Surrogate-model predictions

* I41md NbAs(001)/I4/mmm Ca2ZnN2(110) junction: ML-r2SCAN+rVV10 (remark: this method failed a lab check: work of separation) ideal work of separation 3 J/m²
* Pnma Ni2Si(001)/I4/mmm Ba2HfS4(001) junction: ML-r2SCAN+rVV10 (remark: this method failed a lab check: work of separation) ideal work of separation 1.37 J/m²
* Im-3m Fe(100)/I4/mcm Ta2B(101) junction: ML-r2SCAN+rVV10 ideal work of separation 4.83 J/m²
* F-43m InP(110)/P-4m2 HgCdTe2(100) [zincblende (110)] junction: ML-r2SCAN+rVV10 ideal work of separation 0.53 J/m²
* P63/mmc MnTe(10-10)/I-42d AgGaTe2(110) junction: ML-r2SCAN+rVV10 ideal work of separation 0.36 J/m²
* P-3m1 PdTe2(0001)/P213 PtAl(100) junction: ML-r2SCAN+rVV10 ideal work of separation 1.37 J/m²
* In(101)–CrB-structured TaB(111) interface: ML-r2SCAN+rVV10 (remark: this method has passed no lab check, and failed one on pairs that react) ideal work of separation 2.37 J/m²
* P63/mmc Hf(10-11) on Fm-3m PbSe(110): ML-r2SCAN+rVV10 (remark: this method failed a lab check: work of separation) ideal work of separation 2.18 J/m²
* Fm-3m K2Pt(111)/P21/c La2Si2O7(001) junction: ML-r2SCAN+rVV10 ideal work of separation 1.12 J/m²
* Fm-3m Ag(110)/P-3m1 Mg3Sb2(0001) junction: ML-r2SCAN+rVV10 (remark: this method failed a lab check: work of separation) ideal work of separation 1.53 J/m²
* P63/mmc Pt2B(0001) on P41212 SiO2(001): ML-r2SCAN+rVV10 (remark: this method failed a lab check: work of separation) ideal work of separation 1.64 J/m²
* P4/mmm MnPd(110) on Fm-3m Cu(110): ML-r2SCAN+rVV10 ideal work of separation 2.9 J/m²
* F-43m ZnTe(110)/Pm-3m Na3OCl(100) junction: ML-r2SCAN+rVV10 ideal work of separation 0.47 J/m²
* Na(110) on Hf-ended SrHfO3(101) (orthorhombic perovskite structure): ML-r2SCAN+rVV10 (remark: this method failed a lab check: a work of adhesion's change between two substrates) ideal work of separation 0.8 J/m²
* P63/mmc Hf3Al3C5(0001)/Fm-3m PaAs(100) junction: ML-r2SCAN+rVV10 ideal work of separation 2.03 J/m²
* Fm-3m Pt(111)/Imm2 Cu2GeTe3(010) junction: ML-r2SCAN+rVV10 ideal work of separation 1.95 J/m²
* Fm-3m Th(111)/P21/c SrBiO3(010) junction: ML-r2SCAN+rVV10 (remark: this method failed a lab check: work of separation) ideal work of separation 4.37 J/m²
* Pm-3m YPt3(110) on Fm-3m Pd(110): ML-r2SCAN+rVV10 ideal work of separation 3.67 J/m²
* I-42d CuGaSe2(101)/I4/mmm Sr4P2O(110) junction: ML-r2SCAN+rVV10 ideal work of separation 0.92 J/m²
* I4/mmm Gd2BiO2(101)/Pnma PdGe(111) junction: ML-r2SCAN+rVV10 ideal work of separation 1.46 J/m²
* Pm-3m TiRe(111)/Im-3m Nb(100) junction: ML-r2SCAN+rVV10 ideal work of separation 5.59 J/m²
* P42/mnm CoGa3(001)/F-43m ScNiSb(100) junction: ML-r2SCAN+rVV10 (remark: this method failed a lab check: work of separation) ideal work of separation 2.56 J/m²
* P42/mnm SnO2(110)/C2/m Sc2Si2O7(110) junction: ML-r2SCAN+rVV10 ideal work of separation 0.93 J/m²
* P42/n Zr3Si(110)/Pm-3m VIr3(100) junction: ML-r2SCAN+rVV10 ideal work of separation 5.72 J/m²
* Pm-3m TbZn(111) on P42/nmc HfO2(001): ML-r2SCAN+rVV10 (remark: this method failed a lab check: work of separation) ideal work of separation 1.84 J/m²
* P6/mmm TiB2(10-11)/I-42d CdSnAs2(110) junction: ML-r2SCAN+rVV10 (remark: this method failed a lab check: work of separation) ideal work of separation 1.73 J/m²
* Re(0001)–X2 oxyorthosilicate-structured Y2SiO5(−111) interface: ML-r2SCAN+rVV10 (remark: this method failed a lab check: a work of adhesion's change between two substrates) ideal work of separation 1.23 J/m²
* P42/mnm MgF2(101)/P63/mmc SrAgP(10-10) junction: ML-r2SCAN+rVV10 ideal work of separation 0.38 J/m²
* Pmn21 WTe2(001)/Cmcm FeAl6(100) junction: ML-r2SCAN+rVV10 ideal work of separation 0.7 J/m²
* Pm-3m FeCo(110) on Pn-3m SiC2N4(110): ML-r2SCAN+rVV10 (remark: this method failed a lab check: work of separation) ideal work of separation 0.78 J/m²
* P4/nmm InBi(001) on P63/mmc VP(10-10): ML-r2SCAN+rVV10 ideal work of separation 0.88 J/m²
* Pm-3m CuAu3(100)/Pm-3m BaMoO3(111) junction: ML-r2SCAN+rVV10 ideal work of separation 2.67 J/m²